{"formula": "triclinic C₃H₄ON₂S", "sg": "No. 2", "xc": "ML-r2SCAN0", "ion-clamped dielectric constant": 2.93}
{"formula": "BeGa2O4", "sg": "P31c", "xc": "ML-r2SCAN and HSE06", "ion-clamped dielectric constant": 3.31}
{"formula": "orthorhombic LiLuGe₂O₆", "sg": "No. 66", "xc": "ML-HSE06", "ion-clamped dielectric constant": 3.01}
{"formula": "monoclinic Ba₃HfPbS₆", "sg": "No. 12", "xc": "ML-r2SCAN", "r2SCAN-calculated ε_inf": 6.22}
{"formula": "monoclinic UV₂AgF₁₄", "sg": "No. 14", "xc": "ML-r2SCAN+U and HSE06", "ion-clamped dielectric constant": 2.56}
{"formula": "Al12Cd3Te2P12S", "sg": "R3m", "xc": "ML-r2SCAN and r2SCAN+rVV10", "ion-clamped dielectric constant": 7.44}
{"formula": "monoclinic Y₇Hf₁₁Se₄N₁₉", "sg": "No. 15", "xc": "ML-r2SCAN", "r2SCAN-calculated ε_inf": 7.84}
{"formula": "orthorhombic Cs₂Al₂Si₃O₁₀", "sg": "No. 43", "xc": "ML-HSE06", "ion-clamped dielectric constant": 2.35}
{"formula": "LiGaS2", "sg": "Pna21", "xc": "ML-r2SCAN", "ion-clamped dielectric constant": 4.52}
{"formula": "orthorhombic Mg₅Se₄O", "sg": "No. 71", "xc": "ML-r2SCAN", "ion-clamped dielectric constant": 5.54}
{"formula": "NiVTcO7", "sg": "P213", "xc": "ML-r2SCAN", "r2SCAN-calculated ε_inf": 3.91}
{"formula": "rhombohedral Ba₂Sr(BO₃)₂", "sg": "No. 166", "xc": "ML-HSE06", "ion-clamped dielectric constant": 2.98}